compound & space group & system & method & IP [eV] \\
\hline
Cd$_{4}$Te$_{3}$S & #25 & (120) face, from the bulk band edges & ML-DFT-HSE06 & 5.7 \\
CaThF$_{6}$ & #150 & (02-21) face, from the bulk band edges & ML-r2SCAN+U & 9.6 \\
C$_{14}$H$_{9}$O$_{10}$S$_{2}$Yb & #2 & (023) face, from the bulk band edges & ML-DFT-HSE06 & 7.7 \\
RbLiBeTe$_{2}$ & #119 & (110) face, from the bulk band edges & ML-DFT-HSE06 & 4.7 \\
CsNi$_{2}$SiO$_{3}$(AsO$_{4}$) & #148 & (10-17) face, from the bulk band edges & ML-DFT-HSE06 & 6.9 \\
BaLaAgSe3 & P21/m & (100) surface, from the bulk band edges & ML-DFT-HSE06 & 5.5 \\
Li$_{8}$ZrO$_{6}$ & #148 & (0001) face, from the bulk band edges & ML-DFT-r2SCAN & 4.3 \\
CaCrO4 & P2/c & (110) surface, from the bulk band edges & ML-DFT-r2SCAN & 7.7 \\
InAl$_{2}$F$_{9}$ & #165 & (10-12) face, from the bulk band edges & ML-DFT-HSE06 & 12.1 \\
Sr$_{2}$Mn$_{2}$OSe$_{2}$F$_{2}$ & #139 & (105) face, from the bulk band edges & ML-DFT-HSE06 & 4.5 \\
Tl3Mn2Cl2F5 & I4/mmm & (001) surface, from the bulk band edges & ML-r2SCAN+U+rVV10 & 5.7 \\
Rb3OCl & Pnma & (100) surface, from the bulk band edges & ML-DFT-HSE06 & 2.6 \\